Estimates, from a fitted model

Columns: ML-estimated bulk modulus [GPa]; ML-estimated microhardness [HV]; ML-estimated formation enthalpy [eV/atom]; ML-estimated elastic modulus [gigapascals]
Na3GaH6 19 202 -0.18 31.7
Mg₂Sc (P6₃/mmc, #194) 51 223 -0.11 70
Sn₄N 53 185 0.05 59
YSeAs 80 334 -1.58 114
Al₀.₈Li₀.₆₃₂Co₅.₆₈₈W₀.₈₈ 180 590 -0.10 200
Ti₃Si₀.₉₂Ge₀.₀₈C₂ 180 350 -0.90 336
Nd3Se4 78 292 -2.16 83
Co0.95Si0.05 190 284 -0.05 210
Pb₂ReAlIn₆ 57 190 0.01 68
cerium(IV) germanate (CeGeO₄) 170 966 -2.84 175
KNaSSe₂W 22 184 -0.98 30.6
strontium hexafluorotitanate (SrTiF₆) 46 278 -3.83 69
Fe₂EuSb₂ (I4/mmm, #139) 36 271 -0.46 64
Mn₂Si₂NiO₇ 130 750 -2.51 145
PtRuCoV 250 397 -0.25 363
Sn₂ZnF₃ 41 251 -1.82 52
Fe3Al2Ge3O12 180 1293 -2.23 212
S₂GeNa₂O₅ 40 266 -1.69 55
Sn₃PtC₄ (Pm3̄m, #221) 110 778 0.43 142
SO2F2 8 113 -1.62 12.7
RhCuP 170 448 -0.46 140
InSrBrF₄ 48 180 -3.06 54
CeNiTe3S4 44 233 -0.74 55
Mg₀.₁₁Cu₀.₈₉O 130 530 -0.99 90
Ga₂Ca₃N₄ 120 962 -0.94 172
SrSiS₃ 38 251 -1.58 48.8
lanthanum selenate (La₂(SeO₄)₃) 60 334 -1.83 67
WCl 36 244 -0.44 47.5
IrTa₃Hf₂N₄ 290 1393 -1.30 372
NiNaS₂ 46 211 -0.77 64
RbI₄O₂N₂H₃S 11 85 -0.59 13.6
SmKSe₂ 38 158 -1.99 58